Calculated results with some random noise added

- β-Ga2O3 in C2/m, Mg-Hf pair (Mg_Ga–Hf_Ga): approximate HSE charge-state transition level (1+/0) referenced to the VBM 0.88 eV
- HfO2 in Pca21, S migration by the vacancy mechanism, polar orthorhombic, on O's site, paired with a vacancy of O, charge 0: approximate HSE (remark: At the highest saddle the closed shell isn't the lowest electronic state) migration energy along [1 0 0] 2.55 eV
- diamond (C), S-Mg pair (S_C–Mg_C): approximate HSE association energy (positive if bound) for Mg_C^× + S_C^•• ⇌ (Mg_C–S_C)^•• 2.28 eV
- sphalerite-type CdTe, vacancy-Cl pair (V_Te–Cl_Te): approximate HSE (remark: the host may rearrange around Cl_Te–v_Te(+1)) association energy (positive if bound) for neutral defects 0.43 eV
- zinc-blende ZnS, B hopping between interstitial positions, 3+ charge state: approximate HSE migration barrier for 3D percolation 1.17 eV
- θ-Al2O3, As hopping between interstitial positions, 1- charge state: approximate r²SCAN migration energy along [0 1 0] 0.22 eV
- h-BN in P63/mmc, Al-Al pair (Al_B–Al_B): approximate HSE association energy (positive if bound) for Fermi energy at the valence band edge 0.72 eV
- bcc W, Cu–vacancy pair moving on the W sublattice: approximate r²SCAN migration barrier for 3D percolation 1.38 eV
- 4H-SiC in P63mc, interstitial H next to interstitial O: approximate HSE association energy (positive if bound) for H_i′ + O_i^× ⇌ (H_i–O_i)′ 0.75 eV
- c-Si, Fe-Au pair (Fe_i–Au_Si): approximate HSE association energy (positive if bound) for Au_Si′ + Fe_i^× ⇌ (Au_Si–Fe_i)′ 0.98 eV
- bixbyite Sc2O3, B–vacancy pair moving on the Sc sublattice, 3- charge state: approximate r²SCAN migration barrier for 3D percolation 2.92 eV
- 2H-AlN, C-C pair (C_N–C_N): approximate HSE charge-state transition level (2+/0) referenced to the VBM 1.2 eV
- alpha-CaF2, Y-Na pair (Y_Ca–Na_Ca): approximate HSE association energy (positive if bound) for neutral defects 8.41 eV
- zinc-blende ZnTe, Pt hopping between interstitial positions, neutral charge state: approximate r²SCAN migration barrier for 3D percolation 0.72 eV
- alpha-quartz SiO2 in P3221, Zr-B pair (Zr_Si–B_Si): approximate HSE (remark: the host may rearrange around B_Si–Zr_Si(+1)) association energy (positive if bound) for Fermi energy at the valence band edge 0.42 eV
- HfSiO4 in I41/amd, N on O's site next to N on O's site: approximate HSE (remark: the host may rearrange around N_O–N_O(+3)) association energy (positive if bound) for N_O^• + N_O^•• ⇌ (N_O–N_O)^••• 3.87 eV
- wurtzite BeO in P63mc, Li on Be's site next to a vacancy of Be: approximate HSE (remark: Li_Be–v_Be(+2) can rearrange into a lower defect; the host may rearrange around Li_Be–v_Be(+2); Li_Be–v_Be can rearrange into a lower defect) association energy (positive if bound) for Li_Be^• + V_Be^• ⇌ (Li_Be–V_Be)^•• 0.21 eV
- rutile SnO2, vacancy-Sb pair (V_Sn–Sb_Sn): approximate HSE (remark: Sb_Sn–v_Sn can rearrange into a lower defect; v_Sn(-4) may not be converged; v_Sn can rearrange into a lower defect) association energy (positive if bound) for Sb_Sn^• + V_Sn′′′′ ⇌ (Sb_Sn–V_Sn)′′′ 1.77 eV
- beta-Si3N4 in P63/m, vacancy of N next to a vacancy of Si: approximate HSE charge-state transition level (2+/1+) referenced to the VBM -0.08 eV
- HfZrO4 in Pc, Ag migration by the interstitial mechanism, ordered ferroelectric, charge +1: approximate r²SCAN migration energy along [1 0 0] 0.98 eV
- zinc-blende GaSb, Sn–vacancy pair moving on the Ga sublattice, 2- charge state: approximate r²SCAN migration barrier for 3D percolation 1.86 eV
- indium gallium zinc oxide (InGaZnO4) in P2/m, N-N pair (N_O–N_O), compositionally ordered alloy: approximate HSE charge-state transition level (1-/2-) referenced to the VBM 2.23 eV
- wurtzite GaN in P63mc, B-Al pair (B_Ga–Al_Ga): approximate HSE charge-state transition level (1+/0) referenced to the VBM 0.45 eV
- In2O3 in Ia-3, B migration by the vacancy mechanism, bixbyite, on In's site, paired with a vacancy of In, charge -3: approximate r²SCAN migration barrier for 3D percolation 2.58 eV